formula; theory; remark; ideal work of separation [J m⁻²]
tetragonal Sn(100) deposited on tetragonal CdZnTe2(100) [zincblende (110)]; ML-r2SCAN+rVV10; this method failed a lab check; 0.4
B2 NdZn(111) deposited on hexagonal WSe2(0001); ML-r2SCAN+rVV10; this method failed a lab check; 0.9
rhombohedral Sb(0001) deposited on tetragonal V3B2(201); ML-r2SCAN+rVV10; this method failed a lab check; 1.8
tetragonal Mo5Si3(110) deposited on monoclinic ZrO2(11-1); ML-r2SCAN+rVV10; this method failed a lab check; 1.7
P6/mmm YCu5(0001) on P21/c Mg3P2O8(011); ML-r2SCAN+rVV10; this method failed a lab check; 0.8
chalcopyrite CaGeN2(001) deposited on tetragonal CdZnTe2(100) [zincblende (110)]; ML-r2SCAN+rVV10; this method failed a lab check; 1.1
P-3m1 Ag2F(10-10) on Fm-3m Rb2SnCl6(111); ML-r2SCAN+rVV10; this method failed a lab check; 0.5
α-Al(111) deposited on cubic BaSnO3(100); ML-r2SCAN+rVV10; this method failed a lab check; 2.1
monoclinic NbTe2(20-1) deposited on hexagonal ZnS(10-10) [4H polytype]; ML-r2SCAN+rVV10; this method failed a lab check; 0.3
monoclinic Pt6Si5(001) deposited on cubic antiperovskite Li3OI(110); ML-r2SCAN+rVV10; this method failed a lab check; 1.2
face-centered cubic Pt(100) deposited on skutterudite IrAs3(100); ML-r2SCAN+rVV10; this method failed a lab check; 3.2
γ-KNO3(11-20) deposited on cubic GaAs(100), coincidence cell 2; ML-r2SCAN+rVV10; this method failed a lab check; 0.3
fcc Cu(110) deposited on monoclinic Y2SiO5(20-1); ML-r2SCAN+rVV10; this method failed a lab check; 1.1
face-centered cubic Ag(111) deposited on PbFCl-type LaSF(001); ML-r2SCAN+rVV10; this method failed a lab check; 0.8
cubic Ir(100) deposited on tetragonal ZnSnAs2(110); ML-r2SCAN+rVV10; this method failed a lab check; 3.3
C2/c LaNbO4(22-1) on C2221 Y3TaO7(110); ML-r2SCAN+rVV10; this method failed a lab check; 2.1
cubic NbC(100) deposited on α-W(110); ML-r2SCAN+rVV10; this method failed a lab check; 3.9
cubic BaO(100) deposited on cubic IrP3(110); ML-r2SCAN+rVV10; this method failed a lab check; 1.2
cubic ZnSe(110) deposited on tetragonal CuGaS2(110); ML-r2SCAN+rVV10; this method failed a lab check; 0.9
Cmcm TaB(001) on Cmcm YGe(010); ML-r2SCAN+rVV10; this method failed a lab check; 3.0
face-centered cubic Pt(111) deposited on tetragonal ThOS(001); ML-r2SCAN+rVV10; this method failed a lab check; 1.9
face-centered cubic Ag(110) deposited on cubic RuS2(100); ML-r2SCAN+rVV10; this method failed a lab check; 1.4
cubic BaMoO3(110) deposited on hexagonal Tc(0001); ML-r2SCAN+rVV10; this method failed a lab check; 2.3
α-Al(110) deposited on wurtzite-stannite Cu2CdSiS4(010); ML-r2SCAN+rVV10; this method failed a lab check; 0.7